# A fitted model's guesses (not calculations)

When monoclinic Ca$_{12}$La$_3$YIn$_4$S$_{24}$ (P2$_1$/c, #14) (for T = 300 K) is calculated with ML-r2SCAN+rVV10, the lattice thermal conductivity (k$_L$) is 1.4 W/(m·K).
We ran ML-r2SCAN+rVV10 with HSE06 band edges on P-6m2 NbN(10-10) on Fm-3m Ar(111) (remark: this method failed a lab check) and found that its hole injection barrier is 5.3 eV.